Predictions of a model fitted to DFT for real and hypothetical materials (not calculations)

Crystal & Space group & Case & Functional & Remark & Charge-state transition level (+1/0) referenced to the VBM [eV] \\
\hline
BaSn2O3 & C2/c & Mn on Sn's site & ML-DFT-HSE06 & further charges may be stable & 0.26 \\
FeYSiO$_5$ & C2/c & Pm atom occupying an Y lattice site (Pm$_{Y}$) & ML-DFT-HSE06 & further charges may be stable; 4f levels left out & 0.48 \\
Li8N2Te & I41md & N vacancy & ML-r²SCAN with HSE06 band edges & further charges may be stable & 2.98 \\
Ga$_2$SbAs & P-4m2 & Zn atom occupying a Ga lattice site (Zn$_{Ga}$) & ML-DFT-HSE06 & further charges may be stable & 0.01 \\
lithium magnesium protactinium sulfide LiMgPaS$_4$ & Imma & Li self-interstitial (Li$_{i}$) & ML-DD-RSH-CAM & further charges may be stable & 2.81 \\
NbO(AsO4) & P4/n & interstitial O & ML-DFT-HSE06 & further charges may be stable & 2.25 \\
fischesserite AuAg$_3$Se$_2$ & - & Ag self-interstitial (Ag$_{i}$) & ML-DFT-HSE06 & further charges may be stable & 0.89 \\
magnesium germanium nitride & I-42d & As atom occupying a Ge lattice site (As$_{Ge}$) & ML-DFT-HSE06 & further charges may be stable & 3.48 \\
SrSiP$_2$O$_8$ & C2/m & O self-interstitial (O$_{i}$) & ML-r²SCAN with HSE06 band edges & further charges may be stable & 1.34 \\
Cu2CdSiSe4 & Pmn21 & Mn on Cd's site & ML-DFT-HSE06 & further charges may be stable & 0.01 \\
praseodymium tungsten oxide Pr$_2$WO$_6$ & P2$_1$2$_1$2$_1$ & antisite W on the Pr sublattice (W$_{Pr}$) & ML-DFT-HSE06 & further charges may be stable; 4f levels left out & 3.82 \\
hafnium diselenide & P-3m1 & Br atom occupying a Se lattice site (Br$_{Se}$) & ML-r²SCAN+rVV10 with HSE06 band edges & further charges may be stable & 1.13 \\
YSc3O6 & Ia-3 & Zr on Sc's site & ML-r²SCAN with HSE06 band edges & further charges may be stable & 4.83 \\
CdBeGe$_2$As$_4$ & I-4 & antisite Ge on the Cd sublattice (Ge$_{Cd}$) & ML-DFT-HSE06 & further charges may be stable & 0.87 \\
mercury cadmium sulfide HgCd$_2$S$_3$ & Cc & Al atom occupying a Cd lattice site (Al$_{Cd}$) & ML-DFT-HSE06 & further charges may be stable & 1.50 \\
PoTeSe & P3m1 & F atom occupying a Te lattice site (F$_{Te}$) & ML-r²SCAN+rVV10 with HSE06 band edges & further charges may be stable & 0.67 \\
Sc$_2$BaSi$_3$O$_{10}$ & P2$_1$/m & Zn atom occupying a Sc lattice site (Zn$_{Sc}$) & ML-r²SCAN with HSE06 band edges & further charges may be stable & 0.73 \\
LiSbH$_2$F$_8$ & P-1 & H self-interstitial (H$_{i}$) & ML-r²SCAN+rVV10 with HSE06 band edges & further charges may be stable & 5.07 \\
lutetium yttrium oxide LuY$_3$O$_6$ & C2 & Zr atom occupying an Y lattice site (Zr$_{Y}$) & ML-DD-RSH-CAM & further charges may be stable & 6.14 \\
scandium(III) telluride & C2/m & antisite Te on the Sc sublattice (Te$_{Sc}$) & ML-DFT-HSE06 & further charges may be stable & 0.24 \\
SrYF5 & C2/c & Zr on Y's site & ML-r²SCAN with HSE06 band edges & further charges may be stable & 7.53 \\
manganese germanium nitride & Pna2$_1$ & Sb atom occupying a Ge lattice site (Sb$_{Ge}$) & ML-DFT-HSE06 & further charges may be stable & 2.35 \\
barium calcium telluride Ba$_2$CaTe$_3$ & P-3m1 & F atom occupying a Te lattice site (F$_{Te}$) & ML-r²SCAN+rVV10 with HSE06 band edges & further charges may be stable & 2.14 \\
NaZnP & P4/nmm & Fe on Zn's site & ML-DFT-HSE06 & further charges may be stable & 0.23 \\